Estimates for ideal, clean interfaces

cubic YZn(110) with an antiperovskite Ti<sub>3</sub>InN(100) overlayer by ML-estimated r2SCAN+rVV10 → work of interfacial separation 2.59 J/m2
orthorhombic Cu<sub>2</sub>GeTe<sub>3</sub>(010) with an antiperovskite Ti<sub>3</sub>AlC(111) overlayer by ML-estimated r2SCAN+rVV10 → work of interfacial separation 2.25 J/m2
cubic ZrRh<sub>3</sub>(110) with a bcc Na(110) overlayer by ML-estimated r2SCAN+rVV10 → work of interfacial separation 1.62 J/m2
R-3c Al2O3(0001) on Pnma BaCl2(001) by ML-estimated r2SCAN+rVV10 → work of interfacial separation 1.26 J/m2
face-centered cubic Ag(110) with a hexagonal Ti(10-10) overlayer by ML-estimated r2SCAN+rVV10 → work of interfacial separation 2.88 J/m2
tetragonal AlInP<sub>2</sub>(100) [zincblende (110)] with a defect chalcopyrite ZnIn<sub>2</sub>Se<sub>4</sub>(100) overlayer by ML-estimated r2SCAN+rVV10 → work of interfacial separation 0.73 J/m2
α-B<sub>6</sub>O(0001) with a hexagonal Cd(0001) overlayer by ML-estimated r2SCAN+rVV10 (remark: this method failed a lab check: work of separation) → work of interfacial separation 1.77 J/m2
cubic Ir(111) with a cubic Fe(110) overlayer by ML-estimated r2SCAN+rVV10 → work of interfacial separation 5.65 J/m2
tetragonal Ti<sub>5</sub>Si<sub>4</sub>(100) with a trigonal ZrTe<sub>2</sub>(0001) overlayer by ML-estimated r2SCAN+rVV10 → work of interfacial separation 1.46 J/m2
anti-Ruddlesden-Popper Ca<sub>4</sub>P<sub>2</sub>O(001) with a cubic TiIr<sub>3</sub>(110) overlayer by ML-estimated r2SCAN+rVV10 (remark: this method failed a lab check: work of separation) → work of interfacial separation 2.32 J/m2
tetragonal Ba<sub>2</sub>ZrO<sub>4</sub>(001) with a tetragonal PdHg(101) overlayer by ML-estimated r2SCAN+rVV10 (remark: this method failed a lab check: work of separation) → work of interfacial separation 0.65 J/m2
hexagonal WSe<sub>2</sub>(0001) with a cubic YZn(111) overlayer by ML-estimated r2SCAN+rVV10 (remark: this method failed a lab check: work of separation) → work of interfacial separation 1.05 J/m2
rhombohedral NaLuS<sub>2</sub>(10-14) with a trigonal SrZn<sub>2</sub>P<sub>2</sub>(10-11) overlayer by ML-estimated r2SCAN+rVV10 → work of interfacial separation 0.89 J/m2
tetragonal Ba<sub>2</sub>ZnN<sub>2</sub>(101) with an orthorhombic CaAg(010) overlayer by ML-estimated r2SCAN+rVV10 (remark: this method failed a lab check: work of separation) → work of interfacial separation 0.99 J/m2
trigonal Ge<sub>2</sub>As<sub>2</sub>Te<sub>5</sub>(0001) with a tetragonal InBi(001) overlayer by ML-estimated r2SCAN+rVV10 (remark: this method failed a lab check: work of separation) → work of interfacial separation 0.31 J/m2
cubic Mo<sub>3</sub>Si(111) with a delafossite PtCoO<sub>2</sub>(0001) overlayer by ML-estimated r2SCAN+rVV10 → work of interfacial separation 5.91 J/m2
orthorhombic YGe<sub>3</sub>(010) with a tetragonal WSi<sub>2</sub>(101) overlayer by ML-estimated r2SCAN+rVV10 → work of interfacial separation 2.43 J/m2
orthorhombic GeS(100) with a NiAs-type RhTe(10-10) overlayer by ML-estimated r2SCAN+rVV10 (remark: this method failed a lab check: work of separation) → work of interfacial separation 0.33 J/m2
hexagonal CuScO<sub>2</sub>(11-22) with a tetragonal MoO<sub>2</sub>(100) overlayer by ML-estimated r2SCAN+rVV10 (remark: this method failed a lab check: work of separation) → work of interfacial separation 1.59 J/m2
cubic CoAl<sub>2</sub>O<sub>4</sub>(100) with a hexagonal LiPd(0001) overlayer by ML-estimated r2SCAN+rVV10 (remark: this method failed a lab check: work of separation) → work of interfacial separation 2.88 J/m2
cubic Cs<sub>2</sub>SnCl<sub>6</sub>(110) with a NaCl-type NdS(100) overlayer by ML-estimated r2SCAN+rVV10 (remark: this method failed a lab check: work of separation) → work of interfacial separation 0.77 J/m2
orthorhombic As<sub>2</sub>SO<sub>6</sub>(001) with a tetragonal ZnF<sub>2</sub>(101) overlayer by ML-estimated r2SCAN+rVV10 → work of interfacial separation 0.56 J/m2
α-ZnAl<sub>2</sub>S<sub>4</sub>(110) with a hexagonal Re(0001) overlayer by ML-estimated r2SCAN+rVV10 (remark: this method failed a lab check: work of separation) → work of interfacial separation 1.68 J/m2
tetragonal Nb<sub>5</sub>Si<sub>3</sub>(101) with a hexagonal V<sub>2</sub>AlC(0001) overlayer by ML-estimated r2SCAN+rVV10 → work of interfacial separation 4.94 J/m2
cubic Co<sub>2</sub>MnSi(111) with an orthorhombic NiGe(001) overlayer by ML-estimated r2SCAN+rVV10 → work of interfacial separation 3.73 J/m2
tetragonal Zr<sub>3</sub>GeO<sub>8</sub>(001) with an orthorhombic BaBr<sub>2</sub>(100) overlayer by ML-estimated r2SCAN+rVV10 → work of interfacial separation 0.52 J/m2
rhombohedral KLaTe<sub>2</sub>(11-20) with a hexagonal VB<sub>2</sub>(10-11) overlayer by ML-estimated r2SCAN+rVV10 (remark: this method failed a lab check: work of separation) → work of interfacial separation 0.9 J/m2
D88 Ti<sub>5</sub>Si<sub>3</sub>(0001) with a L10 NbIr(101) overlayer by ML-estimated r2SCAN+rVV10 → work of interfacial separation 4.37 J/m2
tetragonal WSi<sub>2</sub>(001) with an orthorhombic Ir<sub>3</sub>Si<sub>4</sub>(100) overlayer by ML-estimated r2SCAN+rVV10 → work of interfacial separation 3.29 J/m2
cubic LaPd<sub>3</sub>(110) with a TiSi<sub>2</sub>(001) [Cmcm] overlayer by ML-estimated r2SCAN+rVV10 → work of interfacial separation 3.3 J/m2
interface between W(110) and SnO<sub>2</sub>(110) by ML-estimated r2SCAN+rVV10 (remark: this method failed a lab check: a work of adhesion's change between two substrates) → work of separation (WoS) 2.48 J/m2
Fm-3m ThSe(100) on Fm-3m TaC(100) by ML-estimated r2SCAN+rVV10 → work of interfacial separation 1.45 J/m2